Formula; Functional; Remark; Effective work function [eV]
Ir₃Ta–SiO₂ interface; ML-r²SCAN; "a learned potential made the glass; this method failed a lab check"; 4.56
crystalline NbTiN₂–ZrO₂ interface, with 2 O/nm² at the interface; ML-r²SCAN; "a learned potential made the glass; this method failed a lab check"; 4.19
Mo₃Ga–ZrO₂ interface, with 2 O/nm² at the interface; ML-r²SCAN; "a learned potential made the glass; this method failed a lab check"; 4.21
Hf₃Ba–ZrO₂ interface; ML-r²SCAN; "a learned potential made the glass; this method failed a lab check"; 3.55
Ir₃Y–Al₂O₃ interface; ML-r²SCAN; "a learned potential made the glass; this method failed a lab check"; 3.97
CdGa on amorphous SiO2; ML-r²SCAN; "a learned potential made the glass; this method failed a lab check"; 3.95
crystalline Re₃W–ZrO₂ interface, with 7 O/nm² at the interface; ML-r²SCAN; "a learned potential made the glass; this method failed a lab check"; 4.71
crystalline TaTi–HfO₂ interface, with 2 O/nm² at the interface; ML-r²SCAN; "a learned potential made the glass; this method failed a lab check"; 3.71
Sr₃Ir–HfSiO₄ interface, with 4.5 O/nm² at the interface; ML-r²SCAN; "a learned potential made the glass; this method failed a lab check"; 3.68
crystalline AgMo–HfSiO₄ interface, with 4.5 O/nm² at the interface; ML-r²SCAN; "a learned potential made the glass; this method failed a lab check"; 4.75
CdTi on amorphous HfO2; ML-r²SCAN; "a learned potential made the glass; this method failed a lab check"; 3.56
crystalline Hf3TaN4 on amorphous Al2O3 with 4.5 O/nm² between them; ML-r²SCAN; "a learned potential made the glass; this method failed a lab check"; 4.22